Properties predicted by machine learning for known or invented materials (not simulated directly).

Within ML-r²SCAN, a-Co68Mo25Si7 (remark: a learned potential made the glass; the modulus is about 15% above a fully relaxed glass's) is found to have a Young's modulus of elasticity of 175 GPa.
melt-quenched amorphous Al2O3-doped GeO2 (7.5 mol% Al2O3) was studied in ML-r2SCAN+rVV10 (remark: a learned potential made the glass), where its Young's modulus of elasticity equals 48.7 GPa.
Within ML-r2SCAN+rVV10, melt-quenched amorphous Ti0.87Si0.13O2 (remark: a learned potential made the glass) is found to have a Young's modulus of elasticity of 112 GPa.
amorphous Zn45Sn33Si22 oxide was studied in ML-r2SCAN+rVV10 (remark: a learned potential made the glass), where its Young's modulus of elasticity equals 99 GPa.